# Predictions of a model fitted to DFT (not simulated directly)

ML-DFT (r2SCAN) run on LaMnNiGe2 (lanthanum manganese nickel germanide) [I-4m2] finished: logarithmic volume derivative of the magnetic moment = 0.56
ML-DFT (r2SCAN) run on Pt3CrSe2S2 [Cmm2] finished: logarithmic volume derivative of the magnetic moment = 1.06
ML-DFT (r2SCAN) run on Zr2Fe5GaB2 (zirconium iron gallium boride) [P4/mbm] finished: logarithmic volume derivative of the magnetic moment = 2.02
ML-DFT (r2SCAN) run on K3LiIrO4 [C2/c] finished: logarithmic volume derivative of the magnetic moment = 0.04
ML-DFT (r2SCAN) run on Y-Mg-Co compound Y4MgCo3 [P4/mmm] finished: logarithmic volume derivative of the magnetic moment = 1.07
ML-DFT (r2SCAN) run on MgSc4Co10CuB4 [Cc] finished: logarithmic volume derivative of the magnetic moment = 3.70
ML-r2SCAN+rVV10 run on BaCrP (barium chromium phosphide) [P4/nmm] finished: logarithmic volume derivative of the magnetic moment = 0.30
ML-r2SCAN+U run on CoCu5MoP2O12 [P-1] finished: logarithmic volume derivative of the magnetic moment = 0.05
ML-DFT (r2SCAN) run on HgMg2IrGa [P4/mmm] finished: logarithmic volume derivative of the magnetic moment = 0.95
ML-r2SCAN+U+rVV10 run on Cu3Ni5Ag14Cl6F24 [P4/mmm] finished: logarithmic volume derivative of the magnetic moment = 0.04
ML-DFT (r2SCAN) run on Li-V-Pd compound LiVPd6 [P4/mmm] finished: logarithmic volume derivative of the magnetic moment = 3.56
ML-DFT (r2SCAN) run on NiCr4VS8 (nickel chromium vanadium sulfide) [R3m] finished: logarithmic volume derivative of the magnetic moment = 0.64